Machine-learning estimates, not calculations

tetrapalladium sulfide (110) (P-42_1c)/NbAu2(10-10) (P6/mmm) | surrogate r2SCAN+rVV10 | work of separation: 5.17 J/m²
indium phosphide (100) (F-43m)/SnF3(110) (Fm-3m) | surrogate r2SCAN+rVV10 | work of separation: 0.67 J/m²